Estimates for ideal, clean interfaces

surrogate r2SCAN+rVV10 predicts that Fm-3m Ir(110) grown on Pm-3m NiAl(110) has a work of separation of 4.5 J/m^2.
surrogate r2SCAN+rVV10 gives Pmmn RuB2(110) on I4/mcm TiSb2(101) a work of separation of 2.2 J/m^2.
surrogate r2SCAN+rVV10 predicts that I4/mcm Ta2Si(211) grown on R-3m NaHF2(11-20) (remark: this method failed a lab check: work of separation) has a work of separation of 0.8 J/m^2.
surrogate r2SCAN+rVV10 gives Pmmn Cu3Sn(021) grown on Im-3m Fe(100) a work of separation of 3 J/m^2.
surrogate r2SCAN+rVV10 gives I4/mmm Dy2O2Te(101) grown on Pnnm RuSb2(010) a work of separation of 0.6 J/m^2.
surrogate r2SCAN+rVV10 predicts that Pnma SrCaGe(001) grown on P63/mmc MoS2(0001) has a work of separation of 0.8 J/m^2.
surrogate r2SCAN+rVV10 predicts that Cu(111) on Ti2N(110) (remark: this method has passed no lab check, and failed one on pairs that react) has a work of separation of 3 J/m^2.
surrogate r2SCAN+rVV10 predicts that Pnma K2SO4(001) grown on P-43m Cu3TaS4(110) has a work of separation of 0.7 J/m^2.
surrogate r2SCAN+rVV10 predicts that Pm-3m HfIr3(100) grown on Fm-3m Al(100) has a work of separation of 6.9 J/m^2.
surrogate r2SCAN+rVV10 predicts that P213 FeSi(100) on F-43m ZnSe(110) has a work of separation of 1.3 J/m^2.
surrogate r2SCAN+rVV10 predicts that P21/c SrNb2O6(010) grown on Fm-3m KBr(110) has a work of separation of 0.5 J/m^2.
surrogate r2SCAN+rVV10 gives R-3m BaTiF6(11-20) on I4/mmm Rb2HgO2(101) a work of separation of 0.2 J/m^2.
surrogate r2SCAN+rVV10 gives Ce(001) on HfGeO4(112) (scheelite structure) (remark: this method failed a lab check: a work of adhesion's change between two substrates) a work of separation of 3.1 J/m^2.
surrogate r2SCAN+rVV10 gives P4/nmm LaOCl(001) grown on C2/m Gd3BiO3(100) a work of separation of 0.5 J/m^2.
surrogate r2SCAN+rVV10 gives Cr(110) on Ti2N(101) (remark: this method has passed no lab check, and failed one on pairs that react) a work of separation of 3.1 J/m^2.
surrogate r2SCAN+rVV10 gives Fm-3m Ba2MgWO6(100) grown on Fm-3m BaO(100) a work of separation of 2.7 J/m^2.
surrogate r2SCAN+rVV10 predicts that P63/mmc Co(0001) grown on I-42m Cu2HgSiTe4(110) (remark: this method failed a lab check: work of separation) has a work of separation of 1.5 J/m^2.
surrogate r2SCAN+rVV10 predicts that P63/mmc Lu(10-11) grown on F-43m BeSe(110) (remark: this method failed a lab check: work of separation) has a work of separation of 1.4 J/m^2.
surrogate r2SCAN+rVV10 gives P-3m1 Ag2F(10-10) grown on R-3m NaScO2(10-14) (remark: this method failed a lab check: work of separation) a work of separation of 0.9 J/m^2.
surrogate r2SCAN+rVV10 predicts that Fm-3m Co2FeAl(100) on P63/mmc Zr(0001) has a work of separation of 5.1 J/m^2.
surrogate r2SCAN+rVV10 gives P-3m1 CaZn2P2(0001) on I222 Ag2BaSnS4(100) a work of separation of 0.5 J/m^2.
surrogate r2SCAN+rVV10 gives Ibam SiSe2(110) on I4/mcm AgAuF4(100) a work of separation of 0.3 J/m^2.
surrogate r2SCAN+rVV10 predicts that Re(0001) on ZrN(001) (remark: this method has passed no lab check, and failed one on pairs that react) has a work of separation of 3.1 J/m^2.
surrogate r2SCAN+rVV10 gives Im-3m Nb(110) grown on Cmce P(010) (remark: this method failed a lab check: work of separation) a work of separation of 3.2 J/m^2.